Machine-learning estimates, not calculations

Formula & Theory & W_sep [J/m^2] \\
\hline
Fm-3m NiSi2(111) on Pm-3m ScAl3(111) & ML-r²SCAN+rVV10 & 2.13 \\